# Approximate values from a learned model for possibly hypothetical materials

Compound	Symmetry	System	Functional	Remark	Result
KAg3S2	Aem2	-	ML-DFT (r2SCAN)	without LO-TO splitting	highest phonon wavenumber at q = 0 (without LO–TO splitting) 295 cm⁻¹
sulvanite-type copper tantalum telluride	-	substitutional Pt on the Te site (PtTe)	ML-r2SCAN+rVV10 with HSE06 band edges	further charges may be stable	(0/−1) defect level above the top of the valence band 0.9 eV
SnSrNaSbO6(110) slab	F-43m, No. 216	-	ML-DFT (r2SCAN)	-	VBM depth below vacuum 6.6 eV
BaAg4Si2S7	Cc, No. 9	S-on-Si antisite defect (SSi), at the chemical potential limit most favorable to the defect	ML-r2SCAN with HSE06 band edges	further charges may be stable	defect formation energy with E_F halfway between the VBM and CBM 1.3 eV
V5CdK4O15Br	P4, No. 75	-	ML-DFT (r2SCAN)	-	static dielectric constant κ 11
amorphous La0.7Ta0.3O1.8/GaAs insulator-semiconductor interface	-	-	ML-r2SCAN with hybrid band edges	a learned potential made the glass; this method failed a lab check	electron barrier from GaAs into La0.7Ta0.3O1.8 2.0 eV
BiAsTe3(001) slab	C2/m, No. 12	-	ML-r2SCAN+rVV10	-	surface energy per unit area 0.2 J/m²
Ba4N2HI	R-3m, No. 166	-	ML-r2SCAN+rVV10	-	formation enthalpy -1.0 eV per atom
InN/Al0.8125Ga0.1875N on Al0.25Ga0.75N(0001)	-	-	ML-HSE06 + SOC	this method failed a lab check	electron barrier from InN into Al0.8125Ga0.1875N 1.7 eV
RuAl/3C-SiC(110)	-	-	ML-DFT (r2SCAN)	-	γ_int 2.2 J/m²
Nb3BrCl7	Cm, No. 8	-	ML-r2SCAN+rVV10	-	formation enthalpy -1.6 eV per atom
Bi2Mg2Eu	P-3m1, No. 164	-	ML-PBEsol+U	-	static dielectric constant κ 19
RhGa/Si(100)	-	-	ML-DFT (r2SCAN)	-	γ_int 0.4 J/m²
amorphous Mo70Al30 oxynitride with 20% N	-	-	ML-DFT (r2SCAN)	a learned potential made the glass	static k value 15
Pm-3m RuAl(100) on I4/mmm Sr4As2O(001)	-	-	ML-r2SCAN+rVV10 with HSE06 band edges	this method failed a lab check	electron injection barrier 0.3 eV
Ca2BN2H(210) slab	Pnma, No. 62	from the bulk band edges	ML-hybrid DFT (HSE06)	-	VBM depth below vacuum 5.1 eV
WMoBi2Ti3Mg	P4/mmm, No. 123	-	ML-DFT (r2SCAN)	-	plasma frequency 2.7 eV
MnCd3Se4(210) slab	P-43m, No. 215	-	ML-r2SCAN+rVV10	-	surface energy per unit area 0.7 J/m²
PdCu on InAlAs2(001)	-	-	ML-DFT (r2SCAN)	-	γ_int 0.1 J/m²
Al0.6875Ga0.3125As0.6875P0.3125/GaAs1−xPx (x = 0.6875) heterojunction, pseudomorphic on GaP(001)	-	-	ML-HSE06 + SOC	this method failed a lab check	electron barrier from Al0.6875Ga0.3125As0.6875P0.3125 into GaAs0.3125P0.6875 0.4 eV
SnGaBaH	P3m1, No. 156	substitutional K on the Ba site (KBa)	ML-hybrid DFT (HSE06)	further charges may be stable	(0/−1) defect level above the top of the valence band 0.0 eV
ThCuAl	P-62m	-	ML-DFT (r2SCAN)	-	compression modulus 96 GPa
CdAcIO6	P1, No. 1	-	ML-DFT (r2SCAN)	-	formation enthalpy -1.6 eV per atom
Hg impurity in HCP Co at T = 600 K	-	-	ML-DFT (r2SCAN)	-	grain boundary segregation free energy -0.6 eV
Al4Ti6Hf	P-6m2, No. 187	-	ML-DFT (r2SCAN)	-	plasma frequency 2.0 eV
Ca2(O2)F2	R-3	(02-21) surface	ML-DFT (r2SCAN)	-	VBM depth below vacuum 5.0 eV
Ru8Ga8Nd3Ba3	I-43m, No. 217	-	ML-DFT (r2SCAN)	-	plasma frequency 2.0 eV
Al4Ir5Tc	Fm-3m, No. 225	-	ML-DFT (r2SCAN)	-	rigidity modulus 130 GPa
cubic C(100) covered by Ti3Ge(110)	-	-	ML-r2SCAN+rVV10	this method failed a lab check	work of interfacial separation 4.9 J/m²
HfCoF6	P-1, No. 2	-	ML-r2SCAN+U	-	estimated bandgap 4.0 eV
Be4SnGePt2	I-4m2	(1110) surface	ML-DFT (r2SCAN)	-	electron work function 4.6 eV
Ag30ZnLi6I2Cl36	P-1, No. 2	-	ML-DFT (r2SCAN)	-	ε_∞ (r2SCAN) 4.0